Ir7Pt [Fm-3m], (110) surface by ML-r²SCAN -> surface energy σ 2.90 J/m^2
Zr5Mn3Te [Cmcm], (100) face by ML-r²SCAN -> surface energy σ 1.23 J/m^2
Ga2SiPo [I-42d], (100) face by ML-r2SCAN+rVV10 -> surface energy σ 0.78 J/m^2
Rb2CdO2 [Pbcn], (010) face by ML-r2SCAN+rVV10 -> surface energy σ 0.50 J/m^2
copper(I) antimonide [I-43d], (100) face by ML-r²SCAN -> surface energy σ 0.72 J/m^2
RbVCl6 [C2/c], (133) face by ML-r2SCAN+rVV10 -> surface energy σ 0.20 J/m^2
SrTh5Sb3 [I4/mmm], (001) face by ML-r2SCAN+rVV10 -> surface energy σ 0.73 J/m^2
Dy2Ru3Ni [R-3m], (02-21) face by ML-r²SCAN -> surface energy σ 1.97 J/m^2
NaRb7Ga8O16 [P1], (100) surface by ML-r²SCAN -> surface energy σ 0.80 J/m^2
ZnGa2HfS6 [C2/c], (110) face by ML-r2SCAN+rVV10 -> surface energy σ 0.50 J/m^2
Pt4AlGe3 [Cm], (110) surface by ML-r²SCAN -> surface energy σ 1.12 J/m^2
Nb12Ru13 [R-3], (10-11) face by ML-GGA-PBEsol -> surface energy σ 2.62 J/m^2